Output of a DFT surrogate for materials that may not exist (not calculations)

We ran ML-r²SCAN with HSE06's shift on melt-quenched amorphous La-Ta-Hf-O (cation ratio La:Ta:Hf = 80:16:4) (remark: a learned potential made the glass; this method failed a lab check) and found that its estimated Tauc gap is 5.03 eV. When melt-quenched amorphous tin aluminum zinc oxide (Sn0.72Al0.17Zn0.11O1.805) is calculated with ML-r²SCAN with HSE06's shift (remark: a learned potential made the glass; this method failed a lab check), the estimated Tauc gap is 2.45 eV. We ran ML-r²SCAN with HSE06's shift on amorphous Al84Si16 oxynitride with 80% N (remark: a learned potential made the glass; this method failed a lab check) and found that its estimated Tauc gap is 4.16 eV. We ran ML-r²SCAN with HSE06's shift on amorphous Hf63Ti34Te3 oxide (remark: a learned potential made the glass; this method failed a lab check) and found that its estimated Tauc gap is 4.20 eV. When amorphous Si48B20Al18Sc14 oxide is calculated with ML-r²SCAN with HSE06's shift (remark: a learned potential made the glass; this method failed a lab check), the estimated Tauc gap is 6.32 eV. When amorphous Sr67Ni19La14 oxide is calculated with ML-r²SCAN with HSE06's shift (remark: a learned potential made the glass; this method failed a lab check), the estimated Tauc gap is 3.76 eV. We ran ML-r²SCAN with HSE06's shift on melt-quenched amorphous titanium germanium magnesium oxide (Ti0.72Ge0.14Mg0.14O1.86) (remark: a learned potential made the glass; this method failed a lab check) and found that its estimated Tauc gap is 4.14 eV. We ran ML-r²SCAN with HSE06's shift on melt-quenched amorphous Si27Hf4.4Al4Ca1.1O50.8N12.7 (remark: a learned potential made the glass; this method failed a lab check) and found that its estimated Tauc gap is 5.06 eV. When melt-quenched amorphous Se-As-S-Nb (27 at.% As, 19 at.% S and 14 at.% Nb, balance Se) is calculated with ML-r²SCAN with HSE06's shift (remark: a learned potential made the glass; this method failed a lab check), the estimated Tauc gap is 1.47 eV. We ran ML-r²SCAN with HSE06's shift on melt-quenched amorphous Al20.1Si17.1O59.7N3.1 (remark: a learned potential made the glass; this method failed a lab check) and found that its estimated Tauc gap is 6.03 eV. When melt-quenched amorphous Se-Ti-S-Ga (18 at.% Ti, 15 at.% S and 6 at.% Ga, balance Se) is calculated with ML-r²SCAN with HSE06's shift (remark: a learned potential made the glass; this method failed a lab check), the estimated Tauc gap is 1.43 eV. When melt-quenched amorphous silicon yttrium aluminum oxide (Si0.49Y0.27Al0.24O1.745) is calculated with ML-r²SCAN with HSE06's shift (remark: a learned potential made the glass; this method failed a lab check), the estimated Tauc gap is 6.44 eV. When a-Nb-Ge-As (21 at.% Ge and 11 at.% As, balance Nb) is calculated with ML-r²SCAN with HSE06's shift (remark: a learned potential made the glass; this method failed a lab check), the estimated Tauc gap is 2.83 eV. We ran ML-r²SCAN with HSE06's shift on melt-quenched amorphous zirconium barium titanium oxide (Zr0.5Ba0.3Ti0.2O1.7) (remark: a learned potential made the glass; this method failed a lab check) and found that its estimated Tauc gap is 4.74 eV. When amorphous W44Pd29Zr27 oxynitride with 38% N is calculated with ML-r²SCAN with HSE06's shift (remark: a learned potential made the glass; this method failed a lab check), the estimated Tauc gap is 2.94 eV. When melt-quenched amorphous Hf26.1Al12.8O40.3N20.8 is calculated with ML-r²SCAN with HSE06's shift (remark: a learned potential made the glass; this method failed a lab check), the estimated Tauc gap is 3.77 eV. When amorphous Al47B32Si21 oxide is calculated with ML-r²SCAN with HSE06's shift (remark: a learned potential made the glass; this method failed a lab check), the estimated Tauc gap is 6.64 eV. When melt-quenched amorphous Si24Al10.2Zr2.2O56.1N7.6 is calculated with ML-r²SCAN with HSE06's shift (remark: a learned potential made the glass; this method failed a lab check), the estimated Tauc gap is 5.18 eV. When melt-quenched amorphous zirconium zinc oxide (Zr0.57Zn0.43O1.57) is calculated with ML-r²SCAN with HSE06's shift (remark: a learned potential made the glass; this method failed a lab check), the estimated Tauc gap is 4.78 eV. We ran ML-r²SCAN with HSE06's shift on amorphous Ga28In29W25Zn18 oxide (remark: a learned potential made the glass; this method failed a lab check) and found that its estimated Tauc gap is 3.79 eV. We ran ML-r²SCAN with HSE06's shift on melt-quenched amorphous Sb-Ta-Ga-Se (20 at.% Ta, 12 at.% Ga and 4 at.% Se, balance Sb) (remark: a learned potential made the glass; this method failed a lab check) and found that its estimated Tauc gap is 0.93 eV. We ran ML-r²SCAN with HSE06's shift on amorphous Ag18As24Ga6Se52 (remark: a learned potential made the glass; this method failed a lab check) and found that its estimated Tauc gap is 1.06 eV. When melt-quenched amorphous Te-Sb-Ti (41 at.% Sb and 6 at.% Ti, balance Te) is calculated with ML-r²SCAN with HSE06's shift (remark: a learned potential made the glass; this method failed a lab check), the estimated Tauc gap is 0.70 eV. We ran ML-r²SCAN with HSE06's shift on amorphous Bi55Ti27Ta18 oxide (remark: a learned potential made the glass; this method failed a lab check) and found that its estimated Tauc gap is 3.69 eV. We ran ML-r²SCAN with HSE06's shift on melt-quenched amorphous Se-Te-Sb (20 at.% Te and 4 at.% Sb, balance Se) (remark: a learned potential made the glass; this method failed a lab check) and found that its estimated Tauc gap is 0.98 eV. We ran ML-r²SCAN with HSE06's shift on melt-quenched amorphous S-Nb-Te-Sb (36 at.% Nb, 21 at.% Te and 4 at.% Sb, balance S) (remark: a learned potential made the glass; this method failed a lab check) and found that its estimated Tauc gap is 1.64 eV. We ran ML-r²SCAN with HSE06's shift on melt-quenched amorphous phosphorus zirconium oxide (P0.59Zr0.41O2.295) (remark: a learned potential made the glass; this method failed a lab check) and found that its estimated Tauc gap is 5.74 eV. When melt-quenched amorphous B22.9Hf12.6Mg9.4O27.6N27.6 is calculated with ML-r²SCAN with HSE06's shift (remark: a learned potential made the glass; this method failed a lab check), the estimated Tauc gap is 4.03 eV. We ran ML-r²SCAN with HSE06's shift on melt-quenched amorphous indium tin germanium zinc oxide (In0.33Sn0.28Ge0.28Zn0.11O1.725) (remark: a learned potential made the glass; this method failed a lab check) and found that its estimated Tauc gap is 2.52 eV. When melt-quenched amorphous Sb-S-Te-As (20 at.% S, 20 at.% Te and 12 at.% As, balance Sb) is calculated with ML-r²SCAN with HSE06's shift (remark: a learned potential made the glass; this method failed a lab check), the estimated Tauc gap is 0.53 eV. When melt-quenched amorphous zirconium zinc oxide (Zr0.5Zn0.5O1.5) is calculated with ML-r²SCAN with HSE06's shift (remark: a learned potential made the glass; this method failed a lab check), the estimated Tauc gap is 4.57 eV. We ran ML-r²SCAN with HSE06's shift on melt-quenched amorphous Si33.1Al8.8O15.7N42.4 (remark: a learned potential made the glass; this method failed a lab check) and found that its estimated Tauc gap is 4.85 eV.